1. YH2 deposited on H-terminated diamond(111): ML-r²SCAN with HSE06 band edges (remark: this method failed a lab check) ΦBn 4.0 eV